Task: estimate the ML-r²SCAN result for Ba14Na15NbO45 (C2/m, No. 12).
Answer: ΔEf -1.83 eV per atom

Task: estimate the ML-r2SCAN+rVV10 with HSE06 band edges result for the Cs2PtC2(10-10) (P-3m1)/PdS(100) (P4_2/m) heterojunction.
Answer: valence band offset Ev(Cs2PtC2) − Ev(PdS) 0.89 eV

Q: What does ML-r2SCAN+rVV10 give for the Cs2NaGdP2 (010) surface (Ibam, No. 72)?
A: The γ_surf is 0.23 J m-2.

Q: What does ML-r²SCAN give for Zn5Cd3Fe2O10 (Pmmm, No. 47)?
A: The static dielectric constant ε0 is 14.8.

Task: estimate the ML-r²SCAN result for the CaNaO2 (151) surface (Cmcm, No. 63) (from the bulk band edges).
Answer: ionization potential 3.56 eV

Q: What does ML-r²SCAN give for IrAgZn4 (I-42m)?
A: The compression modulus is 135 GPa.

Q: What does ML-r2SCAN+U give for Ni2HfO4 (P2/c, No. 13)?
A: The predicted energy gap is 3.47 eV.

Task: estimate the ML-r²SCAN result for Cu6TiO8 (I422, No. 97).
Answer: effective mass of holes 3.19 m_e

Q: What does ML-r2SCAN+rVV10 give for the 1L-PdS2/Sb(01-12) interface?
A: The unrelaxed interfacial cleavage energy is 0.36 J m-2.

Task: estimate the ML-r2SCAN with HSE06 band edges result for aluminum at the germanium position in Sr3GeO5 (P4/ncc, No. 130) (remark: further charges may be stable).
Answer: trap level Et − Ev (0/-) 0.96 eV

Task: estimate the ML-r2SCAN+rVV10 result for FrSmMnSe3 (Cmcm, No. 63) (remark: without LO-TO splitting).
Answer: top zone-centre optical mode 245 1/cm

Q: What does ML-r²SCAN give for glassy Si–Al–O–N (25.3 at.% Si, 10.9 at.% Al, 57.4 at.% O and 6.4 at.% N) (remark: a learned potential made the glass)?
A: The predicted electronic gap counting tail states is 4.13 eV.

Task: estimate the ML-r²SCAN result for K3MoO3(VO4) (P-1).
Answer: static dielectric constant ε0 7.1

Task: estimate the ML-r²SCAN result for the Zn2MoO5 (110) surface (P2_12_12_1, No. 19).
Answer: ionization potential 7.17 eV

Q: What does ML-r²SCAN give for the V6Os2N (10-10) surface (P-31m, No. 162)?
A: The workfunction is 4.07 eV.

Task: estimate the ML-r²SCAN result for a (010)-oriented surface of cesium metatitanate (Cs2TiO3) (Cmce, No. 64).
Answer: ionization potential 3.81 eV

Q: What does ML-r²SCAN give for La3Ag3In8 (C2/m, No. 12)?
A: The bare plasma frequency ωpl is 2.85 eV.

Q: What does ML-r²SCAN give for Ti4ZnCu (C2/m, No. 12)?
A: The predicted energy gap is 0.00 eV.

Task: estimate the ML-r2SCAN+rVV10 result for Ge7H9NO2 (P-1, No. 2).
Answer: effective mass of holes 1.64 m_e

Q: What does ML-r²SCAN give for VTi2Fe2Rh3Sn3 (P3m1, No. 156)?
A: The shear modulus G is 63 GPa.

Q: What does ML-HSE06 give for CaAcSc3Ga6Ge6 (P-1, No. 2)?
A: The predicted energy gap is 0.00 eV.

Task: estimate the ML-r2SCAN with HSE06's shift result for amorphous Co59K41 oxide (remark: a learned potential made the glass; this method failed a lab check).
Answer: predicted optical band gap (Tauc) 3.58 eV

Q: What does ML-r2SCAN+rVV10 give for the 1L-GaTe/CoSi2(111) interface?
A: The unrelaxed interfacial cleavage energy is 0.33 J m-2.

Q: What does ML-r²SCAN give for HfMn2Nb2Ge (Pmma, No. 51)?
A: The shear modulus G is 84 GPa.